ZrCu5 on Si(001) | ML-DFT (r2SCAN) | interfacial energy γ 0.41 J/m^2
YIr/Si (111) stack, with Ca segregation | ML-DFT (r2SCAN) | interfacial energy γ -0.37 J/m^2
TaCr₂/GaAs (001) stack | ML-DFT (r2SCAN) | interfacial energy γ 1.08 J/m^2
LaZn on Ge(111) | ML-DFT (r2SCAN) | interfacial energy γ -1.31 J/m^2
Ta₃B₄/GaN (0001̄) stack | ML-DFT (r2SCAN) | interfacial energy γ 1.35 J/m^2
AuCu₃/H-terminated diamond (110) stack | ML-DFT (r2SCAN) | interfacial energy γ 0.26 J/m^2
Ti₂N/AlAs (001) stack | ML-DFT (r2SCAN) | interfacial energy γ 1.13 J/m^2
ScAg₄/F-terminated diamond (001) stack | ML-DFT (r2SCAN) | interfacial energy γ -2.91 J/m^2
HfGe/H-terminated diamond (001) stack | ML-DFT (r2SCAN) | interfacial energy γ 1.73 J/m^2
TiNi3 on InGaAs2(110) | ML-DFT (r2SCAN) | interfacial energy γ 1.11 J/m^2
Pt₃Pb/BP (001) stack | ML-DFT (r2SCAN) | interfacial energy γ 0.01 J/m^2
NiB on β-Ga2O3(010) | ML-DFT (r2SCAN) | interfacial energy γ 1.35 J/m^2